Estimates, from a fitted model

# ML-estimated melting point [K]; ML-estimated elastic modulus E [GPa]
MgMn2, 1362, 123
BaV3, 1274, 52
F3Si, 272, 19.3
Ni4Nb3, 1615, 214
neodymium dioxide, 2361, 165
CCu4H4, 698, 66
caesium tantalate (Amm2), 1656, 134
In2P5, 1058, 71
Pnma SbSe, 871, 40.6
TbRb3Cl6, 1073, 19.8
Au3Sn, 885, 60
C2/m GeK2Se3, 860, 21.0
Zn8Si5, 897, 114
NAlH4, 463, 28.1
Y2Sn, 2171, 100
O4Ti0.832Zn1.92Zr0.208, 1648, 170